Estimated by a model fitted to DFT

| Formula | Symmetry | System | Functional | Result |
|---|---|---|---|---|
| alpha-GaN | - | Cu on Ga's site next to interstitial F | estimated HSE06 | binding energy (positive if they attract) (Fermi level at the valence band's top) 0.76 eV |
| HfSiO4 | I41/amd | Na on Si's site next to interstitial vanadium (V, which isn't a vacancy) | ML-predicted HSE06 | binding energy (positive if they attract) (Na_Si(-3) + vanadium_i(-1) → Na_Si–vanadium_i(-4)) -0.34 eV |
| rock-salt MgO | - | Re on the Mg sublattice paired with Nb occupying one Mg site at nearest-neighbour distance | ML-estimated HSE06 | neutral binding energy 1 eV |
| In0.5Ga0.5As, with In and Ga in alternate (001) planes (the real alloy is mostly random) | - | C replacing an In atom next to a Sr atom occupying an In site | surrogate HSE06 | binding energy with pair and constituents neutral 1.33 eV |
| bulk 2H-WSe2 | - | first-neighbour pair formed by the Al-on-W substitution and the Mn_i defect | ML-estimated HSE06 | charge-conserving binding energy for Al_W(-2) + Mn_i(+1) → Al_W–Mn_i(-1) 2.47 eV |
| α-Al2O3 | - | vacancy on the O site beside a Sr atom occupying an Al site | estimated HSE06 | binding energy (positive if they attract) (Sr_Al(-1) + v_O(+2) → Sr_Al–v_O(+1)) 3.04 eV |
| bixbyite In2O3 | - | As on In's site next to Fe on In's site | ML-estimated HSE06 | complex binding energy, As_In(0) + Fe_In(0) → As_In–Fe_In(0) 0.4 eV |
| α-quartz SiO2 | - | Ga_Si-H_i pair | ML-HSE06 | binding energy (positive if they attract) (Ga_Si(-1) + H_i(-1) → Ga_Si–H_i(-2)) -0.81 eV |
| β-Si3N4 | - | Ca_Si-Nb_Si pair | ML-predicted HSE06 | complex binding energy for total charge +1 0.84 eV |
| monoclinic HfO2 | P21/c | Cu_i interstitial beside an extra, interstitial Cu atom | ML-predicted HSE06 | pair binding energy for a Fermi level at mid-gap 0.14 eV |
| 4H-SiC | - | Sc on Si's site next to interstitial N | ML-predicted HSE06 | binding energy (positive if they attract) (between neutral defects) 1.69 eV |
| HfZrO4 | Pc | Sc_Zr-O_i complex, an ordered alloy | surrogate HSE06 | complex binding energy for total charge -1 0.25 eV |
| zinc-blende CdTe | - | first-neighbour pair formed by F occupying one Te site and the Zn_Cd substitutional defect | ML-HSE06 | binding energy for E_F pinned at mid-gap 0.08 eV |
| 2H-MoS2 | P63/mmc | As at a Mo site paired with a Ga_Mo substitution | ML-predicted HSE06 | charge-conserving binding energy for As_Mo(0) + Ga_Mo(-1) → As_Mo–Ga_Mo(-1) 0.54 eV |
| A-La2O3 | - | nearest-neighbour pair of Te substituting for O and P occupying one La site | surrogate HSE06 | binding energy of the -4 complex 1.55 eV |
| rhombohedral perovskite LaAlO3 | - | cadmium in place of one aluminum atom beside bromine substituting for oxygen | ML-estimated HSE06 | binding energy when E_F lies at the conduction band's bottom 0.48 eV |
| zinc-blende SiGe | - | extra Fe atom between lattice sites next to C substituting for Si, an ordered alloy | surrogate HSE06 | binding energy (positive if they attract) (Fermi level at mid-gap) 0.11 eV |
| diamond cubic Si | - | P occupying one Si site paired with substitutional Ga on the Si site at nearest-neighbour distance | surrogate HSE06 | equilibrium binding energy at the valence band's top 0.78 eV |
| crystalline InGaZnO4, with Ga and Zn ordered in rows | - | complex of Be at a Zn site and substitutional Ta on the Zn sublattice | surrogate HSE06 | binding energy for Be_Zn(0) + Ta_Zn(+1) → Be_Zn–Ta_Zn(+1) 0.21 eV |
| bixbyite Y2O3 | - | one Sn atom in place of a host Y atom immediately neighbouring interstitial H | ML-predicted HSE06 | binding energy (positive if they attract) (Sn_Y(+1) + H_i(-1) → Sn_Y–H_i(0)) 0.88 eV |
| zinc-blende GaAs | - | Sn on Ga's site next to W on Ga's site | surrogate HSE06 | binding energy for all-neutral constituents 0.37 eV |
| C | Fd-3m | B on C's site next to interstitial vanadium (V, which isn't a vacancy) | ML-predicted hybrid DFT (HSE06) | binding energy of the complex (isolated defects minus complex) for (B_C-vanadiumᵢ)¹⁻ formed from B_C¹⁻ + vanadiumᵢ⁰ 0.39 eV |
| rutile (TiO2) | - | K on Ti's site next to interstitial H | estimated HSE06 | binding energy of the +1 complex 0.28 eV |
| zinc-blende InP | - | Ga on P's site next to N on P's site | estimated HSE06 | binding energy (positive if they attract) (Ga_P(0) + N_P(0) → Ga_P–N_P(0)) 0.38 eV |